Estimates, from a fitted model

# ML-estimated Young's modulus [gigapascals]; ML-estimated modulus of compression [GPa]
Ta0.6La0.4B2: 410 210
Ti0.54Ta0.46C: 525 290
Ge4MgPr6Al7Fe2 (P4/mbm, #127): 120 77
TiY2Cl2O4: 100 80
MnPb0.1667Sc0.15Ag0.0167C0.3333: 180 130
Y2Ni12P7 (P-6): 200 180
Hf0.2Ti0.8: 120 100
TaNbTi2O8: 230 190
SbP3O9: 61 34
Fe7Rh2: 180 160
Hf4Re7Sn6: 210 180
Rh1.08In0.98Y0.02: 140 160
TiO0.86F0.005N0.095 (Fm-3m): 270 200
MgZr4TiN4: 290 180
H2AlC: 120 55
CrSeO4: 120 65
Fe0.92Ni0.08: 190 150
LaPNCl2 (Cmcm, #63): 56 45
Cs3Li20Te13: 35 22
Ti0.14W0.86C: 593 380
Be2Te3Bi2Se2: 47 37
Nd2Si2Se7: 53 44
Ti0.25Mn0.75B0.97: 400 230
Mn4B: 270 180
Ba0.92Ni4Sb9.29Sn2.71: 110 78
Ta0.3V0.7C (Fm-3m, #225): 480 300
Al6P: 100 80
ZnCa3Ba2Si3: 64 39
CoCe2Si2: 110 75
HoSiTl (P-62m, #189): 100 75
Nb0.2212Hf0.6638B2: 544 250
MoHfNb: 150 170